ML-r2SCAN with HSE06 band edges gives NiB on β-Ga$_{2}$O$_{3}$(001) (remark: this method failed a lab check) an E$_{c}$ − E$_{F}$ at the interface of 0.5 eV. ML-r2SCAN+rVV10 gives Li$_{3}$PO$_{4}$(100) on ZrTe(11-20) (remark: this method failed a lab check) a work of separation (WoS) of 0.8 J m⁻².